Output of a DFT surrogate for known or invented materials (not simulated directly).

the hexagonal ZnS (10-10) [4H polytype]/tetragonal CuGaSe$_2$ (101) heterointerface was studied in ML-r2SCAN+rVV10 with HSE06 band edges, where its valence offset (film less substrate) equals -1.1 eV.

Y$_2$Ni$_3$Ir in R-3m, rhombohedral was studied in ML-r2SCAN, quasi-harmonic to first order, where its mean linear thermal expansion at 300 K by r2SCAN equals 11 10⁻⁶/K.

LiMg$_2$TcN$_4$ in Pmn2$_1$, orthorhombic was studied in ML-r²SCAN, where its static dielectric constant equals 10.

Within ML-r2SCAN+rVV10, rhombohedral LaCuO$_3$ (01-12)/hexagonal MoTe$_2$ (0001) (remark: this method failed a lab check) is found to have a work of separation of 0.7 J/m².